According to ML-HSE, Hf3PdO4F6 (space group Fm-3m) has a high-frequency dielectric constant ε∞ of 3.58.